Machine-learning estimates, not calculations

Sb2Te3(0001) covered by MgPd(110)
functional: estimated r²SCAN+rVV10
remark: this method failed a lab check: work of separation
work of separation: 1 J/m²

ZrNi3(10-10) covered by YGe(001)
functional: estimated r²SCAN+rVV10
work of separation: 3.1 J/m²

Ba(110)–Li-terminated LiAlO2(101) interface
functional: estimated r²SCAN+rVV10
remark: this method failed a lab check: a work of adhesion's change between two substrates
work of separation: 0.6 J/m²

Fm-3m ScS(100) on Fm-3m Cs2TeCl6(111)
functional: estimated r²SCAN+rVV10
remark: this method failed a lab check: work of separation
work of separation: 1 J/m²

VB2(10-11) covered by NiB(010)
functional: estimated r²SCAN+rVV10
work of separation: 3.1 J/m²

I41md NbP(001) on R-3c RhF3(10-14)
functional: estimated r²SCAN+rVV10
remark: this method failed a lab check: work of separation
work of separation: 4.1 J/m²

RuAl2(111) covered by Pt(110)
functional: estimated r²SCAN+rVV10
remark: this method failed a lab check: work of separation
work of separation: 5.1 J/m²

ZrH2(101) covered by HoRh(100)
functional: estimated r²SCAN+rVV10
work of separation: 2.9 J/m²

V(110) on ZrSi2(001) (C49 structure)
functional: estimated r²SCAN+rVV10
remark: this method has passed no lab check, and failed one on pairs that react
work of separation: 3.9 J/m²

P42/mnm MgSb2O6(001) on Pbcn AlTaO4(010)
functional: estimated r²SCAN+rVV10
work of separation: 3.3 J/m²

AlInAs2(100) [zincblende (110)] covered by W2C(101)
functional: estimated r²SCAN+rVV10
remark: this method failed a lab check: work of separation
work of separation: 2.7 J/m²

Hf(0001) covered by Sn(101)
functional: estimated r²SCAN+rVV10
work of separation: 3 J/m²

ZrAl3(001) covered by TiAlN2(001) [rock salt (100)]
functional: estimated r²SCAN+rVV10
work of separation: 3.3 J/m²

Fm-3m TaN(100) on C2/m TiO(20-1)
functional: estimated r²SCAN+rVV10
work of separation: 1.8 J/m²

Rb2Se(110) covered by NbAs2(20-1)
functional: estimated r²SCAN+rVV10
remark: this method failed a lab check: work of separation
work of separation: 0.6 J/m²

Cu2ZnSnS4(001) covered by SrTiO3(100)
functional: estimated r²SCAN+rVV10
work of separation: 1.2 J/m²

AuSn(0001) covered by WC(10-11)
functional: estimated r²SCAN+rVV10
work of separation: 3 J/m²

MgSe(100) covered by Ru4Si3(001)
functional: estimated r²SCAN+rVV10
remark: this method failed a lab check: work of separation
work of separation: 1.1 J/m²

Cu2SnTe3(010) covered by TaSe3(10-1)
functional: estimated r²SCAN+rVV10
work of separation: 0.2 J/m²

SrMoO4(001) covered by FePd(001)
functional: estimated r²SCAN+rVV10
remark: this method failed a lab check: work of separation
work of separation: 1.4 J/m²

Pa(110) covered by LiGa(111)
functional: estimated r²SCAN+rVV10
work of separation: 2.1 J/m²

BaCu4S3(021) covered by Li(100)
functional: estimated r²SCAN+rVV10
remark: this method failed a lab check: work of separation
work of separation: 1.6 J/m²

MnO2(100) covered by Y3Ge5(010)
functional: estimated r²SCAN+rVV10
remark: this method failed a lab check: work of separation
work of separation: 2.2 J/m²

NdS(100) covered by Rh(111)
functional: estimated r²SCAN+rVV10
work of separation: 2.8 J/m²

Ni(111)–W2B(101) interface
functional: estimated r²SCAN+rVV10
remark: this method has passed no lab check, and failed one on pairs that react
work of separation: 5 J/m²

Co2Si(100) covered by CoAl(110)
functional: estimated r²SCAN+rVV10
work of separation: 4.1 J/m²

Sr2Nb2O7(010) covered by tetragonal YSi2(001)
functional: estimated r²SCAN+rVV10
remark: this method failed a lab check: work of separation
work of separation: 0.5 J/m²

Cu3NbS4(100) covered by PtP2(100)
functional: estimated r²SCAN+rVV10
work of separation: 0.9 J/m²

TaNi2(112) covered by Ta3Al2C(100)
functional: estimated r²SCAN+rVV10
work of separation: 5.2 J/m²

CdSnAs2(110) covered by Ir(111)
functional: estimated r²SCAN+rVV10
remark: this method failed a lab check: work of separation
work of separation: 2.7 J/m²

Sc(0001) on Mo2B(101) (CuAl2 structure)
functional: estimated r²SCAN+rVV10
remark: this method has passed no lab check, and failed one on pairs that react
work of separation: 4.2 J/m²

CuAu(101)–IrSi(011) interface
functional: estimated r²SCAN+rVV10
remark: this method has passed no lab check, and failed one on pairs that react
work of separation: 2.6 J/m²